crystal, space group, theory, remark, result
PbTiO₃/K₀.₅Ag₀.₅Nb₀.₇₅Sb₀.₂₅O₃ interface on K₀.₅Ag₀.₅Nb₀.₇₅Sb₀.₂₅O₃(001), -, an ML model of a dielectric-dependent hybrid with spin–orbit coupling, this method failed a lab check, conduction band step from PbTiO₃ to K₀.₅Ag₀.₅Nb₀.₇₅Sb₀.₂₅O₃ -0.40 eV
(010)-oriented Bi₄Zr₅Se surface, "Cm, monoclinic", an ML model of the study of adsorption in HSE06 (starting from r2SCAN+rVV10's structures), -, S adsorption energy (HSE06) -3.06 eV